Machine-learning estimates, not calculations

Crystal  Method  Remark  Work of separation (WoS) [J m-2]
YGe$_{3}$(010)/HfPdSn(100) stack  ML-estimated r2SCAN+rVV10  this method failed a lab check: work of separation  2.57
Ir$_{3}$Si(101)/MoC(10-10) stack  ML-estimated r2SCAN+rVV10  -  4.32
Ti$_{3}$SiC$_{2}$(0001)/Pt$_{6}$Si$_{5}$(001) stack  ML-estimated r2SCAN+rVV10  -  4.72
Nb$_{2}$Se$_{3}$(10-1)/Rb$_{2}$TeCl$_{6}$(100) stack  ML-estimated r2SCAN+rVV10  this method failed a lab check: work of separation  0.23
TiIr$_{3}$(100)/La$_{2}$Si$_{2}$O$_{7}$(011) stack  ML-estimated r2SCAN+rVV10  this method failed a lab check: work of separation  1.41
MgCl$_{2}$(0001)/MgB$_{7}$(001) stack  ML-estimated r2SCAN+rVV10  -  0.29
AuSn(0001)/Cr$_{3}$C(010) stack  ML-estimated r2SCAN+rVV10  -  3.58
Pa(110)/PtGe$_{2}$(110) stack  ML-estimated r2SCAN+rVV10  -  3.05
Co$_{2}$FeAl(110)/SrTiO$_{3}$(100) stack  ML-estimated r2SCAN+rVV10  this method failed a lab check: work of separation  1.47
ScVO$_{4}$(101)/CdTe(110) stack  ML-estimated r2SCAN+rVV10  -  0.41
Fm-3m NdTe(100) on Pm-3m BaSnO3(100)  ML-estimated r2SCAN+rVV10  this method failed a lab check: work of separation  1.98
LaYO$_{3}$(110)/BaCu$_{2}$O$_{2}$(100) stack  ML-estimated r2SCAN+rVV10  -  1.32